Formula & Symmetry & Case & Theory & Remark & Result \\
\hline
gallium sesquioxide(2 0 -1) slab & No. 12 & from the bulk band edges & ML-HSE06 & - & ionization energy 9.21 eV \\
CdS0.5625Se0.4375/AlP heterostructure (substrate: InP(001)) & - & - & ML-HSE06 + spin-orbit coupling & this method failed a lab check & electron barrier from the first layer into the second 0.41 eV \\
Sr2MnAl2Si3O12(OH) & P21/m & (10-1) surface, from the bulk band edges & ML-HSE06 & - & ionization energy 6.85 eV \\
SnCuNbScMg30O36 & No. 2 & at T = 300 K & ML-r2SCAN & - & isotopically pure lattice thermal conductivity 8.5 W/(m K) \\
Mg3H9C5O8 & No. 38 & - & ML-HSE06 & - & estimated band gap 6.12 eV \\
CaPb3 on β-Ga2O3(010) & - & - & ML-r2SCAN with HSE06 band edges & this method failed a lab check & electron barrier 0.37 eV \\
CdLa3O & No. 221 & - & ML-r2SCAN & - & phonon-limited resistivity at 300 K 27.5 μΩ cm \\
SiSn3O8 & No. 71 & V_{Si} & ML-r2SCAN with HSE06 band edges & further charges may be stable & transition level above valence band (+1/0) 1.09 eV \\